These calculated values have been blurred a little, so none is exact

When Cl on O's site next to Si on Zr's site in monoclinic ZrO2 is calculated with approximate HSE06 (remark: Cl_O–Si_Zr(+5) can rearrange into a lower defect; Cl_O–Si_Zr(+5) may not be converged; the host may rearrange around Cl_O–Si_Zr(+5); the host may rearrange around Cl_O(+3)), the energy released by the reaction Cl_O(+3) + Si_Zr(+1) + h⁺ → Cl_O–Si_Zr(+5) is 0.82 eV.